- TiNi6Sn (space group P4/mmm): ML-r²SCAN lateral contraction ratio ν 0.295
- Pt₅Mn₂Ge (space group Pbam): ML-r²SCAN lateral contraction ratio ν 0.344
- Zr3Ag4Ge4Pt8 (space group Pmm2): ML-r²SCAN lateral contraction ratio ν 0.363
- VNbMnSe₄ (space group Cm): ML-r²SCAN lateral contraction ratio ν 0.253
- Ni₂CoY (space group P4/mmm): ML-r²SCAN lateral contraction ratio ν 0.312
- BaPdAgIn (space group R3m): ML-r²SCAN lateral contraction ratio ν 0.327
- K2NaMnO4 (space group Fddd): ML-r2SCAN+U lateral contraction ratio ν 0.284
- AgIn₂PdBa (space group I4mm): ML-r²SCAN lateral contraction ratio ν 0.374
- Al₈Ag₃Sr₃ (space group Immm): ML-r²SCAN lateral contraction ratio ν 0.219
- VSc₂CaO₆ (space group C2/c): ML-r2SCAN+U lateral contraction ratio ν 0.322
- ZnZr₈SrSb₆ (space group Pm): ML-r²SCAN lateral contraction ratio ν 0.260
- CaNi4Zn (space group F-43m): ML-r²SCAN lateral contraction ratio ν 0.315